Estimated by a model fitted to DFT

- Fm-3m PtSn2(110) on Cmc21 Ag2GeS3(100): ML-estimated r2SCAN+rVV10 (remark: this method failed a lab check: work of separation) work per unit area to separate the interface into two free surfaces 0.6 J/m²
- bcc Cs(100) covered by cubic HfN(100): ML-estimated r2SCAN+rVV10 work per unit area to separate the interface into two free surfaces 0.3 J/m²
- Pm-3m YZn(100) on P-6m2 TaN(11-20): ML-estimated r2SCAN+rVV10 work per unit area to separate the interface into two free surfaces 3.3 J/m²
- full-Heusler Co2FeSi(111) covered by orthorhombic Pt2Ge3(201): ML-estimated r2SCAN+rVV10 work per unit area to separate the interface into two free surfaces 3.5 J/m²
- cubic SrPd2(111) covered by Cu3Au-type VIr3(111): ML-estimated r2SCAN+rVV10 work per unit area to separate the interface into two free surfaces 2.9 J/m²
- tetragonal CoSn2(101) covered by hexagonal NiSb(10-10): ML-estimated r2SCAN+rVV10 work per unit area to separate the interface into two free surfaces 1.3 J/m²
- orthorhombic ZrGe2(010) covered by A15 Nb3Au(110): ML-estimated r2SCAN+rVV10 work per unit area to separate the interface into two free surfaces 3.9 J/m²
- trigonal Sm2O2S(01-11) covered by hexagonal MoTe2(0001): ML-estimated r2SCAN+rVV10 work per unit area to separate the interface into two free surfaces 0.3 J/m²